To the reader: each result here is what a machine-learned model estimates the named functional would give, not a calculation or measurement. Some random noise has been added.

For reference, the ML-estimated HSE binding energy (positive if they attract) (between neutral defects) for a vacancy–Sr defect pair (VGe–SrSi) in zinc-blende Si0.5Ge0.5 (F-43m, ordered alloy phase) is about 2.6 eV.
The ML-estimated HSE functional places the E_b (> 0 is attractive) for neutral pair from neutral constituents for the zinc–hafnium complex (Zn_{i}–Hf_{i}) in zinc-blende SiGe (ordered alloy structure) at 1.1 eV.
Entry for the S(i)–Ga(Ge) complex in diamond-cubic germanium (No. 227): ML-estimated HSE binding energy Eb for neutral defects (energy cost of separating the pair) = 0.2 eV.
The ML-estimated HSE interstitial binding energy (relative to the existing neutral cluster and a distant neutral interstitial, positive if bound) for the vacancy-centred N2V cluster in diamond cubic Si (Fd-3m) after capturing the C interstitial is about 1.95 eV.
The interstitial trapping energy for Ag at an interstitial site added to a vacancy decorated with three Si on adjacent substitutional sites in α-germanium (remark: all defects neutral), according to ML-estimated HSE, is 3.7 eV.
Q: What is the ML-estimated HSE binding energy (positive if they attract) (between neutral defects) for the Hf_Ge–Au_Si center in zincblende SiGe (No. 216, compositionally ordered alloy)? A: 0.8 eV.
[ML-estimated HSE] The attachment energy (one extra neutral interstitial joining a neutral cluster, positive if bound) for the Zn interstitial bound to the dopant-decorated vacancy Al3V in diamond-cubic Ge is 2.6 eV.
